YScZn3Ag3Pt2 in No. 160 by ML-DFT-r2SCAN -> predicted band gap 0.0 eV